# Learned estimates of DFT results for materials that may not exist

Bi29In14Se57 glass; ML-r²SCAN+rVV10 (remark: a learned potential made the glass); Young's modulus: 27.3 GPa
RuBi4Pd2 [R-3m], (0001) surface; ML-RPBE; adsorption energy of H by RPBE: 0.30 eV
Ba2Au6GeSb [C2/m]; ML-r2SCAN meta-GGA; plasma frequency: 3.52 eV
Fm-3m Au(111) on Fddd TiGe2(111); ML-r²SCAN+rVV10 (remark: this method failed a lab check); work of separation: 1.90 J/m²
Pt(111) contact to 1L SnO; ML-r²SCAN+rVV10; unrelaxed work of separation: 2.43 J/m²
Al10Cd5Si2Ge3N20 [P2/c]; ML-HSE06+D3; predicted band gap: 3.17 eV
cesium sodium potassium iodide (CsNaKI3) [P21/m]; ML-r²SCAN+rVV10; hole mass: 3.7 m_e
neodymium indium sulfide (Nd3InS6) [Pnnm], at 300 K; ML-r²SCAN+rVV10; isotopically pure lattice thermal conductivity: 1.78 W/(m K)
Na6Li2Ta5Ti15B48 [P4mm], B and Ti on each other's sites, charge: 0; ML-r2SCAN meta-GGA; energy to exchange two nearby atoms: 4.72 eV
Fe3Nb electrode on HfO2; ML-r2SCAN meta-GGA (remark: a learned potential made the glass); unrelaxed work of separation: 2.81 J/m²
Mg4VO5(GaO3) [P21/c]; ML-r2SCAN meta-GGA; hole mass: 6.5 m_e
Sc3TiMn11O20 [P-4m2]; ML-r²SCAN+U; hole mass: 4.8 m_e
In0.0625Al0.9375As0.8125P0.1875/Si0.84375Ge0.15625 on AlAs(110); ML-HSE06 + SOC (remark: this method failed a lab check); hole barrier from the first layer into the second: -0.61 eV
InTa3O9 [P21], (10-1) surface; ML-GGA-PBEsol; surface energy: 1.02 J/m²
magnesium mercury sulfide (Mg3HgS4) [P-43m]; ML-r²SCAN+rVV10; mean electron effective mass: 0.277 electron masses
potassium lead niobium oxide (K2PbNb2O7) [C2/c]; ML-r2SCAN meta-GGA; mean electron effective mass: 1.35 electron masses
crystalline Ir3Hf electrode on HfO2; ML-r2SCAN meta-GGA (remark: a learned potential made the glass); unrelaxed work of separation: 3.33 J/m²
BaMnVBiO6 [Pnma]; ML-r²SCAN+U; mean electron effective mass: 3.9 electron masses
MgGeN2 [Pna21]; ML-r2SCAN meta-GGA; predicted band gap: 3.33 eV
lanthanum yttrium nitride (La3YN4) [I-43m]; ML-r²SCANh; formation energy: -1.60 eV per atom
Ni3N(0001)/ZnPtF6(01-12) stack; ML-r²SCAN+rVV10 (remark: this method failed a lab check); work of separation: 1.46 J/m²
amorphous Sb45Ge11Si27Te17; ML-r²SCAN+rVV10 (remark: a learned potential made the glass); formation energy: 0.13 eV/atom
H36C33O11 [P4/nmm]; ML-r2SCAN meta-GGA; electronic permittivity: 2.64
Sr3Y intermetallic [Fm-3m]; ML-r2SCAN meta-GGA; shear modulus: 8.4 GPa